These calculated values have been blurred a little, so none is exact.

Here the CBO (second layer relative to the first layer) for ZnSe1−xTex (x = 0.125)/Ge, strained to Ge (110) (remark: this method failed a lab check: barrier for electrons) is given by approximate HSE06 with spin–orbit coupling as about 0.0 eV.
Note that the approximate r2SCAN+rVV10 with HSE06 band edges VBO (bottom layer relative to the top layer) for a bilayer with Mg(OH)2 on top of MoSe2 (remark: this method failed a lab check: barrier for holes) is -0.2 eV.
In approximate r2SCAN+rVV10, the work of separation W_sep associated with a film of tetragonal FePd (001) on orthorhombic FeP2 (101) (remark: this method failed a lab check: work of separation) is about 4.39 J/m².
According to approximate HSE06, the binding energy (positive = bound) for Ta_W^- + V_W^2- → (Ta_W-V_W)^3- for Ta on W's site next to a vacancy of W in 2H-WSe2 (P63/mmc) (remark: Ta_W–v_W(-3) may not be converged) equals about -0.6 eV.
Approximate HSE06 | a Si dopant on an Al site next to a Si dopant on an Al site (Si_Al–Si_Al) in alpha-aluminium oxide (R-3c) | metastable (+/2+) level relative to the valence band maximum | about 7.11 eV
[approximate HSE06] The (0/2+) level relative to the valence band maximum for a Si dopant on an Y site next to a Si dopant on an Y site (Si_Y–Si_Y) in cubic yttrium(III) oxide (remark: the host may rearrange around Si_Y–Si_Y(0)) is about 4.27 eV.
Note on a Ti dopant on a Ga site next to a Ca dopant on a Ga site (Ti_Ga–Ca_Ga) in monoclinic gallia: binding energy (positive = bound) for neutral defects with approximate HSE06 is about 3.44 eV.
According to approximate r2SCAN+rVV10, the unrelaxed work of separation W_sep for monolayer WSe2 on Ti(11-20) (remark: the sheet didn't stay whole) equals 2.21 J/m².
[approximate r2SCAN (VASP, on a learned potential's structure, cutoff ev: 450, mesh ang: 32)] The segregation energy per defect for a Σ9(221) CSL boundary in Cu with C inserted interstitially at site 3 is about -0.07 eV.
With approximate HSE06, the (+/2+) level relative to the valence band maximum for a native O interstitial next to a F dopant on an O site (O_i–F_O) in alpha-aluminium oxide (remark: the host may rearrange around F_O–O_i(+2); the host may rearrange around F_O–O_i(+1)) is about 0.83 eV.
Next is an amorphous Ti0.50(Si,Ge)0.50 contact on Si0.5Ge0.5 (sample 17) with P next to 2 Ti, 2 Ge and 2 Si atoms at void site 3 of the film, where approximate HSE06 with spin–orbit coupling puts the segregation energy relative to the bulk at about -0.83 eV.
The predicted upper-bound migration energy E_m parallel to the (0 1 0) plane for Hf-vacancy-assisted migration of Hf-site Mg in polar orthorhombic hafnium dioxide (Pca2_1, -6 charge state) (remark: The guest and the vacancy have formal charges of one sign, so they may repel, and be kept together only by the definition), using approximate r2SCAN, is about 2.09 eV.
